Predictions of a model fitted to DFT for real and hypothetical materials

When the Co$_{2}$MnAl(100) [Fm$\bar{3}$m]/Bi$_{4}$Te$_{3}$(01$\bar{1}$5) [R$\bar{3}$m] contact is calculated with ML-r2SCAN+rVV10 with HSE06 band edges (remark: this method failed a lab check), the electron barrier height is -0.01 eV. We ran ML-r2SCAN+rVV10 with HSE06 band edges on P63/mmc Ti2InN(10-10) on C2/c Y2SiO5(10-1) (remark: this method failed a lab check) and found that its electron barrier height is 1.76 eV. We ran ML-r2SCAN+rVV10 with HSE06 band edges on the Y$_{2}$C(0001) [R$\bar{3}$m]/BaS(100) [Fm$\bar{3}$m] contact (remark: this method failed a lab check) and found that its electron barrier height is -0.01 eV. We ran ML-r2SCAN+rVV10 with HSE06 band edges on Pnma Pt2Ge3(100) on I41/amd CaCrO4(110) (remark: this method failed a lab check) and found that its electron barrier height is 0.28 eV. We ran ML-r2SCAN+rVV10 with HSE06 band edges on Fm-3m Rh2P(110) on Pnnm FeAs2(010) (remark: this method failed a lab check) and found that its electron barrier height is 0.38 eV. We ran ML-r2SCAN+rVV10 with HSE06 band edges on P21/m NbSe3(001) on Pm-3m Ca3PN(110) (remark: this method failed a lab check) and found that its electron barrier height is 1.55 eV. We ran ML-r2SCAN+rVV10 with HSE06 band edges on the MnSb(10$\bar{1}$0) [P6$_{3}$/mmc]/CaMg$_{2}$As$_{2}$(0001) [P$\bar{3}$m1] contact (remark: this method failed a lab check) and found that its electron barrier height is 1.39 eV. When Pm-3m LaB6(111) on R-3m RbSmO2(0001) is calculated with ML-r2SCAN+rVV10 with HSE06 band edges (remark: this method failed a lab check; 4f levels left out), the electron barrier height is 4.25 eV. We ran ML-r2SCAN+rVV10 with HSE06 band edges on Fm-3m Ir(111) on I-42d CuAlS2(101) (remark: this method failed a lab check) and found that its electron barrier height is 1.90 eV. We ran ML-r2SCAN+rVV10 with HSE06 band edges on Fm-3m Co(110) on Fm-3m MgS(100) (remark: this method failed a lab check) and found that its electron barrier height is 1.06 eV. When the NiS(10$\bar{1}$1) [R3m]/YBO$_{3}$(100) [Cmcm] contact is calculated with ML-r2SCAN+rVV10 with HSE06 band edges (remark: this method failed a lab check), the electron barrier height is 4.18 eV. We ran ML-r2SCAN+rVV10 with HSE06 band edges on the NbTe$_{2}$(10$\bar{1}$) [C2/m]/CuBSe$_{2}$(101) [I$\bar{4}$2d] contact, coincidence cell 2 (remark: this method failed a lab check) and found that its electron barrier height is 1.91 eV. When the Ir$_{2}$Si(010) [Pnma]/BiPO$_{4}$(0001) [P3$_{1}$21] contact is calculated with ML-r2SCAN+rVV10 with HSE06 band edges (remark: this method failed a lab check), the electron barrier height is 2.36 eV. We ran ML-r2SCAN+rVV10 with HSE06 band edges on Ibam V6Si5(010) on Fm-3m CaTe(100) (remark: this method failed a lab check) and found that its electron barrier height is 0.69 eV. We ran ML-r2SCAN+rVV10 with HSE06 band edges on the Ti(0001) [P6$_{3}$/mmc]/SnO(001) [P4/nmm] contact (remark: this method failed a lab check) and found that its electron barrier height is -0.11 eV. When P42/mnm RuO2(110) on R3c Ag3AsSe3(11-20) is calculated with ML-r2SCAN+rVV10 with HSE06 band edges (remark: this method failed a lab check), the electron barrier height is 1.18 eV. We ran ML-r2SCAN+rVV10 with HSE06 band edges on the Au(111) [Fm$\bar{3}$m]/Ca$_{2}$Sn(001) [Pnma] contact (remark: this method failed a lab check) and found that its electron barrier height is 0.53 eV. We ran ML-r2SCAN+rVV10 with HSE06 band edges on the Zr$_{5}$Si$_{3}$(0001) [P6$_{3}$/mcm]/KYS$_{2}$(0001) [R$\bar{3}$m] contact (remark: this method failed a lab check) and found that its electron barrier height is 0.70 eV. When the TiSe$_{2}$(0001) [P$\bar{3}$m1]/PbTiO$_{3}$(210) [P4mm] contact is calculated with ML-r2SCAN+rVV10 with HSE06 band edges (remark: this method failed a lab check), the electron barrier height is 2.49 eV. We ran ML-r2SCAN+rVV10 with HSE06 band edges on P63/mmc Be(0001) on P4/nmm WO3(001) (remark: this method failed a lab check) and found that its electron barrier height is -0.86 eV. We ran ML-r2SCAN+rVV10 with HSE06 band edges on the Mo$_{2}$C(101) [Pbcn]/Sr$_{2}$GeSe$_{4}$(100) [Ama2] contact, coincidence cell 2 (remark: this method failed a lab check) and found that its electron barrier height is 0.67 eV. When the Ni(100) [Fm$\bar{3}$m]/In$_{4}$Se$_{3}$(010) [Pnnm] contact is calculated with ML-r2SCAN+rVV10 with HSE06 band edges (remark: this method failed a lab check), the electron barrier height is 0.07 eV. We ran ML-r2SCAN+rVV10 with HSE06 band edges on the YbPd(110) [Pm$\bar{3}$m]/InSe(0001) [P6$_{3}$/mmc] contact (remark: this method failed a lab check) and found that its electron barrier height is 0.09 eV. When the NiSi(001) [Pnma]/SrAgP(10$\bar{1}$2) [P6$_{3}$/mmc] contact is calculated with ML-r2SCAN+rVV10 with HSE06 band edges (remark: this method failed a lab check), the electron barrier height is 0.71 eV.